{"formula": "Y2MgRh4Si3", "sg": "P4mm", "xc": "ML-r²SCAN", "dielectric loss factor ε″ at 633 nm wavelength": 16}
{"formula": "Hf8Sn3GePd36", "sg": "Amm2", "xc": "ML-r²SCAN", "dielectric loss factor ε″ at 633 nm wavelength": 29}
{"formula": "Y3AgGe2PtRh", "sg": "P2", "xc": "ML-r²SCAN", "dielectric loss factor ε″ at 633 nm wavelength": 17}
{"formula": "intermetallic Sc4Cu", "sg": "I4/m", "xc": "ML-r²SCAN", "dielectric loss factor ε″ at 633 nm wavelength": 13}
{"formula": "Cs2CrCl4 (dicesium chromium tetrachloride)", "sg": "I4/mmm", "xc": "ML-r2SCAN+U+rVV10", "dielectric loss factor ε″ at 633 nm wavelength": 0}
{"formula": "intermetallic LaNbPt3", "sg": "P6_3/mmc", "xc": "ML-r²SCAN", "dielectric loss factor ε″ at 633 nm wavelength": 20}
{"formula": "MgSi2Sc6", "sg": "C2/m", "xc": "ML-r²SCAN", "dielectric loss factor ε″ at 633 nm wavelength": 17}
{"formula": "Mn4Ni6Pd8Rh3Au", "sg": "R-3m", "xc": "ML-r²SCAN", "dielectric loss factor ε″ at 633 nm wavelength": 22}
{"formula": "intermetallic AuIn2Ga2", "sg": "P-31m", "xc": "ML-r²SCAN", "dielectric loss factor ε″ at 633 nm wavelength": 26}
{"formula": "Cu2RuO5", "sg": "P2/m", "xc": "ML-r²SCAN", "dielectric loss factor ε″ at 633 nm wavelength": 12}
{"formula": "intermetallic CrRh2Au", "sg": "P4/mmm", "xc": "ML-r²SCAN", "dielectric loss factor ε″ at 633 nm wavelength": 32}
{"formula": "intermetallic Pd3Cd", "sg": "P6_3/mmc", "xc": "ML-r²SCAN", "dielectric loss factor ε″ at 633 nm wavelength": 19}